Approximate values: calculated results with some random noise added.

As for the junction between the In<sub>0.25</sub>Ga<sub>0.75</sub>As layer and the underlying (001)-oriented GaAs, the valence band offset ΔE<sub>v</sub> (positive if lower in GaAs) with approximate HSE06 comes out at 0.11 eV.
Approximate r²SCAN predicts the valence band offset ΔE<sub>v</sub> (positive if lower in Si) for the interface of Si0.75Ge0.25 on Si(110) (remark: the alloy is an ordered stand-in) to be 0.26 eV.
The approximate r²SCAN result for the valence band offset ΔE<sub>v</sub> (positive if lower in GaN) of the interface of Al0.25Ga0.75N on GaN(0001) is about -0.4 eV.
The approximate r²SCAN valence band offset ΔE<sub>v</sub> (positive if lower in Si) for the GaP-on-Si(001) heterojunction is -0.59 eV.
This section concerns the junction between the In<sub>0.5</sub>Al<sub>0.5</sub>As layer and the underlying (001)-oriented In<sub>0.5</sub>Ga<sub>0.5</sub>As, whose valence band offset ΔE<sub>v</sub> (positive if lower in In<sub>0.5</sub>Ga<sub>0.5</sub>As) in approximate r²SCAN is about -0.21 eV.
The valence band offset ΔE<sub>v</sub> (positive if lower in Si) that approximate HSE06 assigns to the Si<sub>0.75</sub>Ge<sub>0.25</sub>-on-Si(001) heterojunction (remark: the alloy is an ordered stand-in) is about 0.2 eV.
Approximate r²SCAN puts the valence band offset ΔE<sub>v</sub> (positive if lower in Si) for the interface of Si0.75Ge0.25 on Si(110) (remark: the alloy is an ordered stand-in) at 0.41 eV.
Next is the interface of Si0.5Ge0.5 on Si(110) (remark: the alloy is an ordered stand-in), where approximate HSE06 puts the valence band offset ΔE<sub>v</sub> (positive if lower in Si) at 0.52 eV.
[approximate HSE06] The valence band offset ΔE<sub>v</sub> (positive if lower in Si) for the interface of germanium grown on (001) silicon is 0.83 eV.
